Neural-network predictions for known or invented materials:

Calculations on AsON9 (No. 14) with ML-DD-r2SCANH yield an estimated band gap of 6.41 eV.
With ML-r2SCAN and HSE06, we obtain for Ac2Cu2O5 (C2/m) a total (electronic + ionic) dielectric constant of 16.6.
With ML-hybrid DFT (HSE06), we obtain for Zn-site Al (Al_Zn) in ordered ZnSiSb0.5As1.5 (No. 5) (remark: further charges may be stable) a (0/+) CTL above the VBM of 1.39 eV.
With ML-hybrid DFT (HSE06), we obtain for Ba2B6O13H4 (No. 4) an estimated band gap of 7.26 eV.
With ML-DFT (r2SCAN), we obtain for the (10-12) facet of V4AsIr3 (No. 194) a ΔE_H* (r2SCAN) of -0.90 eV.
Calculations on Mg2SiO4(100) with a Pd(001) overlayer with ML-r2SCAN+rVV10 (remark: this method failed a lab check) yield a work of separation of 1.13 J/m2.
Calculations on LaKCs2Cl6 (No. 14) with ML-HSE06 with spin-orbit coupling where it matters, over all directions yield a conduction-band effective mass of 22.2 mₑ.
Calculations on Pnma InSbS3(001) on P4mm BaTiO3(210) with ML-r2SCAN+rVV10 (remark: this method failed a lab check) yield a work of separation of 0.76 J/m2.